Learned estimates of DFT results for materials that may not exist:

HfTi5SbAs (space group R3m) by ML-HSE06 with spin-orbit coupling → predicted bandgap 0.00 eV
Ac6MoO12 (space group R-3) by ML-GW (G₀W₀@r2SCAN) → predicted bandgap 3.89 eV
FeAs9Ru2Pb (space group P63mc) by ML-DFT-HSE06 → predicted bandgap 0.05 eV
CaGa4Si4SnTe4 (space group Cm) by ML-DD-RSH-CAM with spin-orbit coupling → predicted bandgap 0.83 eV